Machine-learning estimates, not calculations

Crystal & Case & Method & Remark & Result \\
\hline
α-quartz SiO2 & As replacing a Si atom paired with a Na_Si substitution & ML-HSE06 & shallow levels aren't counted & transition level above valence band (0/-1) 2.6 eV \\
θ-Al2O3 & 1NN complex of Cd on the Al sublattice with Se on the O sublattice & ML-predicted HSE06 & - & binding energy (positive if they attract) (between neutral defects) 1.55 eV \\